Neural-network predictions (not first-principles results)

Au2Pd3IrGa [P4/nmm] by ML-HSE06 → predicted energy gap 0.00 eV